Ga6Co6C (Fd-3m) / ML-r2SCAN / root-mean-square Fermi velocity: 1.95 ×10⁵ m/s
PdF (R-3m) / ML-r²SCAN+U+rVV10 / root-mean-square Fermi velocity: 3.70 ×10⁵ m/s